Surrogate-model predictions for real and hypothetical materials:

With ML-r2SCAN+rVV10 with HSE06 band edges, we obtain for Fmmm Cs2P3(111) on P42/mnm SnO2(101) a valence band discontinuity ΔEv (positive if higher in Cs2P3) of 3.06 eV.
Calculations on R-3 ZnSnF6(01-12) on top of Fm-3m Rb2Se(110) with ML-r2SCAN+rVV10 with HSE06 band edges yield a valence band discontinuity ΔEv (positive if higher in ZnSnF6) of -5.48 eV.
Calculations on Fm-3m K2Te(111) on top of P42/m La2Pd2O5(100) with ML-r2SCAN+rVV10 with HSE06 band edges yield a valence band discontinuity ΔEv (positive if higher in K2Te) of 0.70 eV.
Calculations on Fm-3m CdF2(111) on top of I4/mmm Bi2O2Se(112), lattice match 3 with ML-r2SCAN+rVV10 with HSE06 band edges yield a valence band discontinuity ΔEv (positive if higher in CdF2) of -3.98 eV.